Machine-learning estimates, not calculations

Compound & Symmetry & System & Method & Binding energy (positive if they attract) (between neutral defects) [eV] \\
\hline
HfO$_2$ & No. 29 & complex of F incorporated on the O sublattice and Lu incorporated on the Hf sublattice & surrogate HSE06 & 5.49 \\